Q: What does ML-r²SCAN+rVV10 give for hexagonal WS₂(0001)/scheelite-type CaZnF₄(001) (remark: this method failed a lab check)?
A: The W_sep is 0.28 J/m2.

Q: What does ML-r²SCAN+rVV10 give for Pnma Mg2SiO4(100) on P21 HfZrO4(001) [ferroelectric hafnia (100)], fit 3 (remark: this method failed a lab check)?
A: The W_sep is 1.51 J/m2.

Q: What does ML-r²SCAN+rVV10 give for P6422 TaSi2(10-11) on P63/mmc K3P(0001) (remark: this method failed a lab check)?
A: The W_sep is 0.95 J/m2.

Q: What does ML-r²SCAN+rVV10 give for Imm2 Cu2GeTe3(101) on I4/mmm Tb2O2Te(103) (remark: this method failed a lab check)?
A: The W_sep is 0.74 J/m2.

Task: estimate the ML-r²SCAN+rVV10 result for cubic CsCl(110)/cubic AlAs(110) (remark: this method failed a lab check).
Answer: W_sep 0.38 J/m2

Task: estimate the ML-r²SCAN+rVV10 result for stannite Cu₂CdGeTe₄(001)/tetragonal AlInP₂(001) [zincblende (100)] (remark: this method failed a lab check).
Answer: W_sep 1.03 J/m2

Q: What does ML-r²SCAN+rVV10 give for tetragonal HgCdTe₂(100) [zincblende (110)]/β-In₂S₃(001) (remark: this method failed a lab check)?
A: The W_sep is 0.34 J/m2.

Task: estimate the ML-r²SCAN+rVV10 result for phase III KNO₃(112̄0)/cubic InSb(110) (remark: this method failed a lab check).
Answer: W_sep 0.24 J/m2

Task: estimate the ML-r²SCAN+rVV10 result for Fm-3m PbS(110) on F-43m SiC(110) (remark: this method failed a lab check).
Answer: W_sep 1.58 J/m2

Task: estimate the ML-r²SCAN+rVV10 result for P-31m CdAs2O6(10-11) on I4/mmm K2HgO2(001), fit 2 (remark: this method failed a lab check).
Answer: W_sep 0.34 J/m2

Task: estimate the ML-r²SCAN+rVV10 result for orthorhombic YCuS₂(100)/cubic PbSe(100) (remark: this method failed a lab check).
Answer: W_sep 0.45 J/m2

Q: What does ML-r²SCAN+rVV10 give for cubic TbHg(100)/stannite Cu₂CdSnTe₄(001) (remark: this method failed a lab check)?
A: The W_sep is 2.63 J/m2.

Task: estimate the ML-r²SCAN+rVV10 result for hexagonal Hf₂S(0001)/enargite Cu₃AsS₄(010) (remark: this method failed a lab check).
Answer: W_sep 4.19 J/m2

Task: estimate the ML-r²SCAN+rVV10 result for antifluorite Na₂O(111)/rhombohedral KLuS₂(101̄1), lattice match 2 (remark: this method failed a lab check).
Answer: W_sep 0.31 J/m2

Q: What does ML-r²SCAN+rVV10 give for AuCu3-type TmIn₃(100)/monoclinic As₂S₃(010) (remark: this method failed a lab check)?
A: The W_sep is 1.40 J/m2.

Task: estimate the ML-r²SCAN+rVV10 result for rhombohedral KHoS₂(101̄4)/zircon-type TaBO₄(100) (remark: this method failed a lab check).
Answer: W_sep 0.79 J/m2

Task: estimate the ML-r²SCAN+rVV10 result for perovskite YCrO₃(100)/cubic PbSe(100), lattice match 3 (remark: this method failed a lab check).
Answer: W_sep 0.75 J/m2

Task: estimate the ML-r²SCAN+rVV10 result for α-AlAsO₄(0001)/cubic HfW₂(111), lattice match 3 (remark: this method failed a lab check).
Answer: W_sep 4.39 J/m2

Q: What does ML-r²SCAN+rVV10 give for P-3m1 Ti2O(0001) on P63/mmc PtSb(10-10) (remark: this method failed a lab check)?
A: The W_sep is 3.24 J/m2.

Q: What does ML-r²SCAN+rVV10 give for trigonal Pr₂O₂S(011̄1)/orthorhombic antiperovskite Sr₃SiO(001) (remark: this method failed a lab check)?
A: The W_sep is 0.65 J/m2.

Task: estimate the ML-r²SCAN+rVV10 result for cubic YSb(100)/orthorhombic Y₃TaO₇(110) (remark: this method failed a lab check).
Answer: W_sep 1.08 J/m2

Task: estimate the ML-r²SCAN+rVV10 result for Pnma IrGe(001) on P21/c TaON(100) (remark: this method failed a lab check).
Answer: W_sep 1.29 J/m2

Q: What does ML-r²SCAN+rVV10 give for trigonal Ta₂C(011̄1)/spinel ZnAl₂S₄(110) (remark: this method failed a lab check)?
A: The W_sep is 1.51 J/m2.

Task: estimate the ML-r²SCAN+rVV10 result for tetragonal LaOBr(001)/cubic TiC(100), lattice match 2 (remark: this method failed a lab check).
Answer: W_sep 0.34 J/m2